Output of a DFT surrogate for possibly hypothetical materials (not first-principles results).

ML-r²SCAN+rVV10 shifted to the HSE06 gap gives KNdTeSe (R3m, no. 160) a long-wavelength index of refraction of 2.4.
ML-r²SCAN shifted to the HSE06 gap predicts that SrLa2GeO6 (R-3) has a long-wavelength index of refraction of 2.0.